crystal	symmetry	case	functional	remark	result
hexagonal Au	P63/mmc	isolated La impurity	ML-r²SCAN	-	solution enthalpy referenced to the pure solute element -2.1 eV
triclinic Ba1 O6 W1 Zn2(001) surface	P-1	-	ML-r²SCAN	-	surface energy per unit area 0.6 J/m^2
triclinic Ni5O5·H2O	P-1	Ni_H + H_Ni antisite pair, charge: 0	ML-r²SCAN	-	antisite pair formation energy (nearby sites) 1.5 eV
Ni5Ga3 on GaN(0001)	-	-	ML-r²SCAN with HSE06 band edges	this method failed a lab check	n-type barrier height 1.1 eV
orthorhombic In1 Rb1 Se1 Te1	Fmmm	-	ML-r²SCAN+rVV10	-	compression modulus 19 GPa
rhombohedral Ba1 Hf4 O24 P6(01-12) surface	R-3	from the bulk band edges	ML-HSE06	-	ionization energy 9.1 eV
Pt(111) on Nb-ended Nb2AlC(0001) (211 MAX structure)	-	-	ML-r²SCAN+rVV10	this method failed a lab check	interfacial work of separation 6.1 J/m^2
rhombohedral Co4 Fe3 Si1(10-11) surface	R-3m	-	ML-r²SCAN	-	surface energy per unit area 2.8 J/m^2
ML WSSe (Se side down) in contact with Rh(110)	-	-	ML-r²SCAN+rVV10 with HSE06 band edges	this method failed a lab check	n-type barrier height 1.1 eV
orthorhombic Ba1 C2 Cr1 O14 Sn1 W2	Fdd2	-	ML-r²SCAN+U	-	compression modulus 79 GPa
junction between Al0.1875Ga0.8125Sb and In0.375Ga0.625Sb on a (110) GaSb substrate	-	-	ML-HSE06 with spin–orbit coupling	this method failed a lab check	valence band step from In0.375Ga0.625Sb to Al0.1875Ga0.8125Sb -0.2 eV
Mg3Be4Te7	C2	-	ML-HSE06 with spin-orbit coupling where it matters, averaged at 300 K, over all directions	-	avg. m_h* at the HSE06 level 0.6 m_e